Properties predicted by machine learning for known or invented materials:

Y₃Co₅B₂ [P4/mbm] was studied in ML-DFT-r2SCAN, where its free-carrier plasma frequency equals 2.0 eV.
Within ML-DFT-r2SCAN, ZrNi₆Ge₆ [P6/mmm] is found to have a free-carrier plasma frequency of 3.4 eV.
MgZn₂Cr₃N₆ [Cmce] was studied in ML-DFT-r2SCAN, where its free-carrier plasma frequency equals 0.7 eV.
NaLi₅Y₄ [R3m] was studied in ML-DFT-r2SCAN, where its free-carrier plasma frequency equals 2.2 eV.
PuNiC₂ [P6₃] was studied in ML-DFT-r2SCAN, where its free-carrier plasma frequency equals 0.8 eV.
ThCrB₄ [Pbam] was studied in ML-DFT-r2SCAN, where its free-carrier plasma frequency equals 1.5 eV.
Within ML-DFT-r2SCAN, Ni₄Zn₃Ga [Pmma] is found to have a free-carrier plasma frequency of 5.4 eV.
Within ML-DFT-r2SCAN, YMgCo₄Ni₁₆Sn₂ [P3̄m1] is found to have a free-carrier plasma frequency of 3.2 eV.
Within ML-DFT-r2SCAN, AgPt₂Zn₄ [I4/mmm] is found to have a free-carrier plasma frequency of 6.4 eV.
Within ML-DFT-r2SCAN, FeGe₅₃ [F4̄3m] is found to have a free-carrier plasma frequency of 1.1 eV.
Within ML-r2SCAN+rVV10, Ta₃NbCr₂S₁₂ [C2/m] is found to have a free-carrier plasma frequency of 1.6 eV.
Mg₃NiBiPd₃ [P4mm] was studied in ML-DFT-r2SCAN, where its free-carrier plasma frequency equals 5.1 eV.
La₂Pt₄Ti₃Sn [P4̄m2] was studied in ML-DFT-r2SCAN, where its free-carrier plasma frequency equals 2.4 eV.
Pd9Se [P4/nmm] was studied in ML-r2SCAN+rVV10, where its free-carrier plasma frequency equals 3.5 eV.
Within an ML model of the bands' velocities (r2SCAN, with PBEsol's spin-orbit correction), Sc₅CrGe₅ [C2/m] is found to have an unscreened plasma frequency ωp from the r²SCAN functional of 1.8 eV.
Within ML-DFT-r2SCAN, LaGeTiSn₂ [I4̄m2] is found to have a free-carrier plasma frequency of 2.5 eV.